# Learned estimates of DFT results for known or invented materials (not first-principles results)

| compound | symmetry | system | theory | remark | result |
|---|---|---|---|---|---|
| Rb3Ca2PaSe6 | P-3m1 | Rb on Ca's site | ML-HSE06 hybrid DFT | further charges may be stable | ε(-/0) − Ev 0.40 eV |
| CaCrO4 | P21/c | - | ML-r2SCAN+U and HSE06 | - | ε(0) 9.3 |
| monoclinic Ca₂P₂O₇ | C2/c | - | ML-HSE06, on the structure from r2SCAN | - | optical dielectric constant ε∞ calculated with HSE06 2.57 |
| V2O5 | C2/m | Si on V's site | an ML model of the study of a defect (r2SCAN+rVV10, against HSE06's band edges) | further charges may be stable | energy of formation of the defect with the Fermi energy at the gap centre, in the growth limit that favours it 2.45 eV |
| orthorhombic RaBaO₄ | Cmmm | (511)-oriented surface, from the bulk band edges | ML-r2SCAN+rVV10 | - | VBM depth below vacuum 3.75 eV |
| rhombohedral CrMgO₂ | R-3m | neutral Mg vacancy (VMg), Mg-rich | ML-r2SCAN+U | - | defect formation energy 2.51 eV |
| cubic K₂BIO₆ | Fm-3m | - | ML-r2SCAN meta-GGA | - | formation energy per atom -1.39 eV per atom |
| orthorhombic In₂Cu₄ZnSc | Pbcn | - | ML-r2SCAN meta-GGA | - | modulus of rigidity (G) 42.2 GPa |
| tetragonal HfGeO₄ | P4₂/mmc | (201)-oriented surface, from the bulk band edges | ML-r2SCAN+U | - | VBM depth below vacuum 7.73 eV |
| β-Al₀.₅In₀.₂₅Ga₁.₂₅O₃–β-Ga₀.₇₅Al₁.₂₅O₃ heterointerface, pseudomorphic on β-Ga₂O₃(−201) | - | - | an ML model of a dielectric-dependent hybrid+SOC | this method failed a lab check | VBO (β-Al₀.₅In₀.₂₅Ga₁.₂₅O₃ relative to β-Al₁.₂₅Ga₀.₇₅O₃) 0.43 eV |
| Pb(111)–MgGa₂O₄(001) (spinel structure) interface | - | - | ML-r2SCAN+rVV10 | this method failed a lab check | separation work 0.45 J/m^2 |
| rhombohedral IrInLi₂S₄ | R-3m | Ir vacancy (VIr) | ML-r2SCAN+rVV10 with HSE06 band edges | further charges may be stable | ε(-/0) − Ev 0.68 eV |
| Dy2Pt2Pb | P4/mbm | - | ML-r2SCAN meta-GGA | - | formation energy per atom -1.16 eV per atom |
| Cr17Mo3HfO35F | P1 | - | ML-r2SCAN meta-GGA | - | modulus of rigidity (G) 91 GPa |
| amorphous Si88Y12 oxynitride with 18% N | - | - | ML-HSE06 hybrid DFT | a learned potential made the glass | estimated bandgap with tail states 4.83 eV |
| triclinic Hg₂GaTl₂AlF₁₂ | P-1 | (001)-oriented surface | ML-r2SCAN meta-GGA | - | VBM depth below vacuum 6.95 eV |